This document contains no calculations or measurements, only machine-learned estimates of what each named method would give. Some random noise has been added.

At the ML-estimated r2SCAN level, the relaxed film-substrate work of separation for Bi(0001) bonded to NiSi(111) (MnP structure) with Cl impurities at 3.5e14 cm⁻² in between (remark: not checked against measurements) is 0.2 J/m².
Note on the nearest-neighbour configuration of the O vacancy and a single Zn atom replacing La in hexagonal La2O3 (remark: all defects neutral): pair binding energy with ML-estimated HSE06 is 3.7 eV.
For a system consisting of one Mo atom in an interstitial position in the interfacial region of Ti/Si(110) (remark: an idealized interface), the ML-estimated r2SCAN bulk-to-interface segregation energy is -3.54 eV.
This section concerns a vacancy left by a missing Ga atom and Ni at a site normally held by Ga side by side in GaP (remark: all defects neutral), whose defect-pair binding energy in ML-estimated HSE06 is about 0.2 eV.
In the case of the Tl/Si(001) heterointerface hosting an interstitial Ta atom (remark: an idealized interface), the best-site segregation energy (interface minus semiconductor interior) from ML-estimated r2SCAN is about -1.6 eV.
The relaxed work of adhesion obtained with ML-estimated r2SCAN for In(101) on Mo-ended CuAl2-type Mo2B(001) with B impurities at 1.4e15 cm⁻² where the two meet (remark: not checked against measurements) is 1.43 J/m2.
For a layer of Fe(110) on a substrate of ZnF2(110) (rutile structure) with O impurities at 3.6e14 cm⁻² sandwiched between them (remark: not checked against measurements), the relaxed work of separation (impurity left on the energetically preferred surface) at the ML-estimated r2SCAN level of theory is about 0.5 J/m2.
Question: For Zn at an interstitial site placed at the CaGe-on-SiGe(001) interface (remark: an idealized interface), what is the dopant segregation energy (best interface site relative to the semiconductor interior, negative if the interface is preferred) in ML-estimated r2SCAN? Answer: about -2.1 eV.
Applied to H at an interstitial site trapped by a vacancy with two Si on neighbouring lattice sites in Ge, ML-estimated HSE06 gives the trapping energy (energy released when the neutral cluster binds one more neutral interstitial) as 2.1 eV.
The ML-estimated HSE06 prediction for the pair binding energy of a pair of adjacent defects in HfO2 (Pca21) comprising a single Hf vacancy and Mo at a site normally held by Hf (remark: all defects neutral) is 2.7 eV.
The value we adopt for the ML-estimated r2SCAN work of separation (relaxed, with the impurity staying on whichever surface gives the lower energy) of Cd(0001) on tetragonal zirconia-type ZrO2(101) with Zr at a coverage of 1/2 ML where the two meet (remark: not checked against measurements) is 1.9 J/m2.
The ML-estimated r2SCAN result for the interface segregation energy of an extra Zr atom between lattice sites at the interface of Ge(001) with an overlayer of Ta (remark: an idealized interface) is -2.55 eV.
